* Li3Sn2US6 (space group C2/m): ML-r²SCAN hole effective mass mp* 0.71 m_0
* As3ScO6 (space group P21/c): ML-r²SCAN hole effective mass mp* 2.62 m_0
* potassium cadmium trichloride (KCdCl₃) (space group P6₃/mmc): ML-r2SCAN+rVV10 hole effective mass mp* 2.14 m_0
* SrMgCrF7 (space group P21/c): ML-r2SCAN+U hole effective mass mp* 40 m_0
* Sr₄SnBr₂Cl₂ (space group C2/m): ML-r2SCAN+rVV10 hole effective mass mp* 0.61 m_0
* Li₆Mg₆H₂₈Ir₂Pt₃ (space group Fd3̄m): ML-r²SCAN hole effective mass mp* 2.26 m_0
* KH2PBr4·H2Br (space group P21/c): ML-r²SCAN hole effective mass mp* 3.4 m_0
* KCCl₄HO₅ (space group Cc): ML-r²SCAN hole effective mass mp* 14.3 m_0
* FrGeHP₃O₁₀ (space group C2): ML-r2SCAN+U hole effective mass mp* 7.5 m_0
* yttrium metaphosphate (YP₃O₉) (space group P2₁/m): ML-r²SCAN hole effective mass mp* 7.4 m_0
* SrCaInRuO₆ (space group P4): ML-r2SCAN+U hole effective mass mp* 4.2 m_0
* C₆H₁₂ClNiNO₅ (space group Cc): ML-r2SCAN+rVV10 hole effective mass mp* 10.6 m_0
* C7H6Cl2P2S (space group P-1): ML-r2SCAN+rVV10 hole effective mass mp* 6.4 m_0
* CsAs₂F₇ (space group P1): ML-r²SCAN hole effective mass mp* 10.0 m_0
* BaSr₂Ca₇Te₁₀ (space group I4̄): ML-r²SCAN hole effective mass mp* 0.74 m_0
* Cs₃LiCuCl₅ (space group Pnma): ML-r2SCAN+rVV10 hole effective mass mp* 17.4 m_0
* Sr3In2W3O11F8 (space group P-1): ML-r²SCAN hole effective mass mp* 9.4 m_0
* CsLi₃Te₂ (space group C2/m): ML-r2SCAN, averaged at 300 K, over all directions average hole effective mass 1.06 m_0
* lutetium borate (LuBO₃) (space group R3̄c): ML-r²SCAN hole effective mass mp* 1.92 m_0
* MgAl₂GeN₄ (space group P2₁): ML-HSE06 with spin-orbit coupling where it matters, averaged at 300 K, over all directions average hole effective mass (HSE06) 1.68 m_0
* RbNa₃Ga₄Bi₄O₁₄ (space group P3̄m1): ML-r²SCAN hole effective mass mp* 7.4 m_0
* RbKUCl6 (space group P-31c): ML-r2SCAN+U+rVV10 hole effective mass mp* 36 m_0
* MgSb₄Se₇ (space group Cm): ML-r²SCAN hole effective mass mp* 0.43 m_0
* Cs₂AgAlAs₂ (space group Ibam): ML-r2SCAN+rVV10 hole effective mass mp* 0.59 m_0